orthorhombic Hf1 Pd1 Sc2 (Cmcm) by ML-r²SCAN => volume-normalised absorption cross-section of a small spherical particle in water over 700–1350 nm 5.2 μm²/μm³
tetragonal Ni4 S2 Tb1 (P4$_2$/mnm) by ML-r²SCAN => Im ε$_{inter}$ at ħω = 0.75 eV 41